# Values estimated by a neural network for possibly hypothetical materials (not first-principles results)

At the ML-DFT-r2SCAN level, the point defect V_{Mn}⁰ in manganese rhodium germanide MnRhGe [P-62m] (manganese chemical potential at its upper limit) shows a defect formation energy of 1.33 eV.